The following values are all machine-learning estimates of the named functional's results, rather than calculations or measurements. Some random noise has been added.

Within the estimated r2SCAN approximation, the impurity-modified work of separation for CoSi(001) coated with Sb(0001), with a sheet density of 9.4e14 C atoms per cm² at the boundary (remark: not checked against measurements) takes the value 0.16 J m⁻².
With the estimated r2SCAN functional, the relaxed work of adhesion for the interface between W(110) and baddeleyite-structured HfO2(-111) containing P at 6.9 atoms per nm² (remark: not checked against measurements) works out to 0.4 J m⁻².
The predicted relaxed work of adhesion for an interface holding O at a dose of 1.1e15 cm^-2 between W(110) and TaN-terminated Ta2N(10-11) (remark: this method has passed no lab check, and failed one on pairs that react), using estimated r2SCAN+rVV10, is 2.4 J m⁻².
Entry for Ni(111)/VN(110) with 1/4 ML of H between film and substrate (remark: this method has passed no lab check, and failed one on pairs that react): estimated r2SCAN+rVV10 impurity-modified work of separation = 3.19 J m⁻².
System: a layer of Cu(001) on a substrate of WC-terminated W2C(110) with 12.5 atoms/nm² of P sandwiched between them (remark: not checked against measurements); functional: estimated r2SCAN; film-substrate work of separation (including relaxation, with the impurity remaining on the surface where it is more stable): about 1.6 J m⁻².
Modelling AgMg(110) on MoB2(10-14) with Cl at 12.8 atoms per nm² where the two meet (remark: not checked against measurements) with estimated r2SCAN, one finds that the relaxed work of separation (cost per unit area of detaching the film, with the impurity on the more favourable face) is 0.4 J m⁻².
Turning to a film of Ag(111) on Ta-terminated tungsten carbide-structured TaN(0001) with a sheet density of 3.8e14 C atoms per cm² at the interface (remark: not checked against measurements), the estimated r2SCAN relaxed adhesion energy (work per area to split the interface, minimized over which surface keeps the impurity) amounts to about 2.5 J m⁻².
Next is Rh(001) on LaPO4(010) with 12.8 atoms/nm² of C between them (remark: not checked against measurements), where estimated r2SCAN puts the relaxed separation work at 0.2 J m⁻².
Next is the Pt(111)/Ni2B(101) stack with O at 0.93 monolayer coverage between the layers (remark: not checked against measurements), where estimated r2SCAN puts the relaxed work of separation at 0.2 J m⁻².
In the estimated r2SCAN+rVV10 description of Cu(111) on N-terminated tungsten carbide-structured TaN(10-12) with N at 0.20 monolayer coverage trapped beneath the film (remark: this method has passed no lab check, and failed one on pairs that react), the separation energy per unit area (after relaxation, impurity kept on the side that minimizes the energy) is 1.6 J m⁻².
Estimated r2SCAN relaxed separation work for V(110) on V-terminated V2AlC(0001) with 11.3 P atoms per square nanometre trapped beneath the film (remark: not checked against measurements): 4.5 J m⁻².
At the estimated r2SCAN+rVV10 level, the work of adhesion (energy per area to part the interface into relaxed surfaces, leaving the impurity where the energy is lower) for an overlayer of Sc(0001) on Si2N2O(110) with 0.30 ML of Al at the buried interface (remark: this method failed its lab check) is 2.4 J m⁻².
Question: For a film of Sn(100) on HfSi(210) with Cl at 7.5 atoms per nm² at the interface (remark: this method has passed no lab check, and failed one on pairs that react), what is the relaxed film-substrate work of separation in estimated r2SCAN+rVV10? Answer: about 0.33 J m⁻².
If you need the relaxed separation energy per unit area for Cu(001) on baddeleyite-structured ZrO2(-111) with B impurities at 4.5e14 cm⁻² between them (remark: not checked against measurements), estimated r2SCAN gives 1.07 J m⁻².
With the estimated r2SCAN+rVV10 functional, the interfacial work of separation (both surfaces relaxed, impurity retained by the one that binds it more strongly) for Pd(111) in contact with C-terminated WC(0001) across an interface containing 2.3e14 C atoms per square centimetre (remark: this method has passed no lab check, and failed one on pairs that react) works out to about 3.4 J m⁻².
According to estimated r2SCAN+rVV10, the work of separation after relaxation for the interface between Ag(001) and Ta-terminated Ta2B(001) containing O at an areal density of 7.5 nm^-2 (remark: this method has passed no lab check, and failed one on pairs that react) equals 1.4 J m⁻².
For the film-substrate work of separation (including relaxation, with the impurity remaining on the surface where it is more stable) for the Ir(111)/Nb2O5(110) stack with S at a dose of 5.4e14 cm^-2 between the layers (remark: this method failed a lab check: a work of adhesion's change between two substrates), the estimated r2SCAN+rVV10 value is 0.5 J m⁻².
